# Estimates from a network trained on simulations for known or invented materials (not first-principles results)

Compound  Theory  Remark  Work of separation [J/m²]
two-layer Mn2ClTe2  ML-r2SCAN+rVV10  this method failed a lab check  0.340